Surrogate-model predictions

According to ML-estimated r2SCAN+rVV10, Nb₂C(100) grown on Cu₁₅Si₄(100) has an interface separation energy of 3.7 J m-2. According to ML-estimated r2SCAN+rVV10, TaNi₂(110) grown on Nb₂B₃(111) has an interface separation energy of 4.3 J m-2. At the ML-estimated r2SCAN+rVV10 level, the corundum-type Ga₂O₃(112̄0)–Na(110) interface (remark: this method failed a lab check: a work of adhesion's change between two substrates) shows a work of interfacial separation per unit area of 1.3 J m-2. At the ML-estimated r2SCAN+rVV10 level, CsF(110) grown on cubic CdS(110) shows an interface separation energy of 0.8 J m-2.